A fitted model's guesses (not calculations)

[an ML model of a learned potential] amorphous Ga11Si6Se66Te17: volumetric mass density = 4.41 g/cm^3
[an ML model of a learned potential] amorphous Sb29Si6Se65: volumetric mass density = 4.79 g/cm^3
[an ML model of a learned potential] Ge28Sb27Te45 glass: volumetric mass density = 5.75 g/cm^3
[an ML model of a learned potential] amorphous Al60Sb36Ta4 oxide: volumetric mass density = 3.99 g/cm^3
[an ML model of a learned potential] Si0.93Ti0.07O1.607N0.262 glass: volumetric mass density = 2.38 g/cm^3
[an ML model of a learned potential] As30Te29Ge6S35 glass: volumetric mass density = 4.11 g/cm^3
[an ML model of a learned potential] Si13Sb29Ga9S49 glass: volumetric mass density = 3.59 g/cm^3
[an ML model of a learned potential] amorphous As67Sr17Mg16 oxide: volumetric mass density = 3.78 g/cm^3
[an ML model of a learned potential] Ge29Si17As6Se35S13 glass: volumetric mass density = 3.70 g/cm^3
[an ML model of a learned potential] Si61Se39 glass: volumetric mass density = 3.29 g/cm^3
[an ML model of a learned potential] amorphous As71Y21Mg8 oxide: volumetric mass density = 3.95 g/cm^3
[an ML model of a learned potential] amorphous Si68Y21Mg11 oxynitride with 14% N: volumetric mass density = 3.12 g/cm^3
[an ML model of a learned potential] Si0.45Al0.38Ta0.17O1.263N0.421 glass: volumetric mass density = 3.77 g/cm^3
[an ML model of a learned potential] Sb16Ge8Si11Se65 glass: volumetric mass density = 4.17 g/cm^3
[an ML model of a learned potential] Sb15Ge27Se58 glass: volumetric mass density = 4.69 g/cm^3
[an ML model of a learned potential] amorphous Sr48Si41Ti6Al5 oxide: volumetric mass density = 3.59 g/cm^3